ML-r²SCAN with HSE06 band edges predicts that ZrNi2Ga on N-terminated diamond(001) (remark: this method failed a lab check) has an electron barrier of 3.51 eV.